Surrogate-model predictions for known or invented materials.

Calculations on a rhombohedral CaCN$_{2}$ (11-20)/cubic BaSnO$_{3}$ (100) junction, coincidence cell 3 with ML-r2SCAN+rVV10 with HSE06 band edges yield a VBO (CaCN$_{2}$ relative to BaSnO$_{3}$) of 1.32 eV.

With ML-r2SCAN+rVV10, we obtain for CuZn(110) on ZnF2(110) (rutile structure) (remark: this method failed a lab check) a reversible work per unit area to separate the interface into two free surfaces of 0.64 J/m^2.

Calculations on the (10-12) surface of Ca2SnTe3 [P-3m1] with ML-r2SCAN+rVV10 yield an ionisation energy of 4.36 eV.

With ML-r2SCAN+rVV10, we obtain for amorphous Se-Ge-Te (35 at.% Ge and 7 at.% Te, balance Se) (remark: a learned potential made the glass) a modulus of elasticity of 18.0 GPa.

With ML-r2SCAN+rVV10 with HSE06 band edges, we obtain for Fd-3m LuRh2(100) on Pm-3m Ca3PN(110) (remark: this method failed a lab check) a Schottky barrier height for electrons of 0.91 eV.

Calculations on GaAs0.5625Sb0.4375/Al0.8125Ga0.1875As on In0.553Ga0.447As(110) with ML-HSE06+SOC (remark: this method failed a lab check) yield a VBO (GaAs$_{0.5625}$Sb$_{0.4375}$ relative to Al$_{0.8125}$Ga$_{0.1875}$As) of 0.70 eV.

With an ML model of a learned potential, we obtain for amorphous silicon scandium oxide (Sc/(Si+Sc) = 0.38) a ρ of 2.71 g/cm3.

With ML-r2SCAN+U, we obtain for the O$_{5}$Ti$_{2}$V (31-2) surface [C2/c, no. 15] (from the bulk band edges) an ionisation energy of 4.53 eV.

With ML-r2SCAN+rVV10, we obtain for Ge$_{6}$N$_{11}$Sc$_{3}$ [P3$_{2}$, no. 145] a compression modulus of 159 GPa.

With ML-r²SCAN, we obtain for OTm [Fm-3m, no. 225] a modulus of rigidity of 84 GPa.

With ML-HSE06, we obtain for Zr(AsO4)F [C2/m] a predicted band gap E$_{g}$ of 6.30 eV.

With ML-r2SCAN+rVV10 with HSE06 band edges, we obtain for I-42d CdSnAs2(101) on P-3c1 Mg4Nb2O9(0001) a VBO (CdSnAs$_{2}$ relative to Mg$_{4}$Nb$_{2}$O$_{9}$) of 2.65 eV.

Calculations on Si0.96875Ge0.03125/Si0.53125Ge0.46875 on Si0.03125Ge0.96875(001) with ML-HSE06+SOC (remark: this method failed a lab check) yield a CBO (Si$_{0.53125}$Ge$_{0.46875}$ relative to Si$_{0.96875}$Ge$_{0.03125}$) of 0.37 eV.

Calculations on Ca5Mg5Ni2O12 [R-3c] with ML-r²SCAN yield a compression modulus of 143 GPa.

With ML-HSE06, we obtain for Dy2Co(WO4)2(TeO3)2 [P-1, No. 2] an optical permittivity ε$_{opt}$ of 4.10.

Calculations on a N$_{Se}$ center in Ga$_{2}$Se$_{3}$ [Cc, no. 9] (in the growth that favours it most) with ML-r2SCAN with HSE06 band edges (remark: further charges may be stable) yield a defect formation energy at mid-gap of 1.62 eV.

Calculations on Ga$_{3}$Pt$_{4}$ [R3m, no. 160] with ML-r²SCAN yield an E$_{f}$ of -0.61 eV/atom.

With ML-r2SCAN+rVV10 with HSE06 band edges, we obtain for a Sr$_{Se}$ center in SeSr [Pnma, no. 62] (remark: further charges may be stable) a transition level ε(1+/0) measured from the VBM of 2.52 eV.

Calculations on Au$_{3}$Y$_{5}$Zn$_{3}$Zr$_{6}$ [P6$_{3}$/mmc, no. 194] with ML-r²SCAN yield a modulus of rigidity of 36.6 GPa.

Calculations on GdO$_{2}$Y [R-3m, no. 166] with ML-PBEsol yield a bulk resistivity at room temperature of 42.0 μΩ-cm.

Calculations on the F$_{6}$PSnZn (10-12) surface [P-31c, no. 163] (from the bulk band edges) with ML-HSE06 yield an ionisation energy of 6.10 eV.

Calculations on Hf2Pd on O-terminated diamond(111) with ML-r²SCAN yield an areal energy density of the interface of -6.61 J/m^2.

With ML-r²SCAN, we obtain for CaN$_{4}$Sc$_{2}$Ta [Imma, no. 74] a plasma frequency ω$_{p}$ of 4.46 eV.

Calculations on the In$_{0.4375}$Al$_{0.5625}$As$_{0.25}$P$_{0.75}$/Al$_{0.1875}$Ga$_{0.8125}$As$_{0.875}$P$_{0.125}$ heterojunction (substrate: Si$_{0.5}$Ge$_{0.5}$(001)) with ML-HSE06+SOC (remark: this method failed a lab check) yield a CBO (Al$_{0.1875}$Ga$_{0.8125}$As$_{0.875}$P$_{0.125}$ relative to In$_{0.4375}$Al$_{0.5625}$As$_{0.25}$P$_{0.75}$) of 0.15 eV.

With ML-r2SCAN+rVV10 with HSE06 band edges, we obtain for the GdFeO3-type SrRuO$_{3}$ (010)/B3 AlSb (110) interface (remark: this method failed a lab check) a Schottky barrier height for electrons of 1.13 eV.

Calculations on Sc2Fe11Co3As5 [P3m1] with ML-r²SCAN yield a plasma frequency ω$_{p}$ of 2.12 eV.

Calculations on RaAlIO6 [P312] (at 300 K) with ML-r²SCAN yield a κ$_{L}$ (isotopically pure) of 6.4 W/(m·K).

Calculations on the Cr$_{5}$P$_{3}$ (213) surface [I4/mcm, no. 140] with ML-RPBE yield an E$_{ad}$ of N using RPBE of -0.77 eV.

With ML-HSE06+SOC, we obtain for the GaP$_{1-x}$Sb$_{x}$ (x = 0.75)/In$_{0.1875}$Al$_{0.0625}$Ga$_{0.75}$As heterojunction (substrate: GaP(001)) (remark: this method failed a lab check) a CBO (In$_{0.1875}$Al$_{0.0625}$Ga$_{0.75}$As relative to GaP$_{0.25}$Sb$_{0.75}$) of 0.10 eV.

With ML-r²SCAN, we obtain for Ca3IrO14 [P21/m] a compression modulus of 43.2 GPa.

With ML-r2SCAN+U, we obtain for the B$_{2}$GeO$_{6}$Sr$_{2}$ (11-2) surface [C2/m, no. 12] (from the bulk band edges) an ionisation energy of 5.08 eV.

With ML-BEEF-vdW, on RPBE's structures, we obtain for the Ga$_{3}$Ti$_{5}$ (103) surface [I4/mcm, no. 140] a H adsorption energy (BEEF-vdW) of -1.10 eV.